Learned estimates of DFT results for materials that may not exist

Cs2SnSeS2 [#12] was studied in ML-r2SCAN+rVV10, where its hole mass equals 2.44 m_e.

Zn8Te7Se [P-42m] was studied in ML-DFT-HSE06, where its estimated band gap equals 2.10 eV.

Within ML-DFT-r2SCAN, Nb9Cu9Mo20(1 1 -3) surface [#12] is found to have a work function of 4.48 eV.

the junction between BaTi0.75Zr0.25O3 and Pb0.5Ba0.5SnO3, pseudomorphic on SrSnO3(001) was studied in an ML model of a dielectric-dependent hybrid + SOC (remark: this method failed a lab check), where its electron barrier from the first layer into the second equals -0.31 eV.